- Th3Ni15BiSb3At4 (space group Cmcm): ML-r2SCAN elastic stiffness constant C11 118 GPa
- CuPt₆Mg intermetallic (space group P4/mmm, tetragonal): ML-r2SCAN largest principal plasma frequency 6.31 eV
- lithium zinc titanium oxide Li₂ZnTiO₄ (space group P2/m, monoclinic): ML-r²SCAN with spin–orbit coupling CB spin splitting 0.0 meV
- lithium vanadium sulfide Li₃VS₄ (space group P4̄3m, cubic), sulfur self-interstitial (Sᵢ), in the growth that favours it most: ML-r²SCAN with HSE06 band edges (remark: further charges may be stable) defect formation energy at the valence band maximum (q = 0) 1.03 eV